crystal  symmetry  theory  remark  predicted band gap [eV]
Er$_{3}$Sb$_{2}$Se  Immm  ML-hybrid DFT (HSE06)  4f levels left out  0.00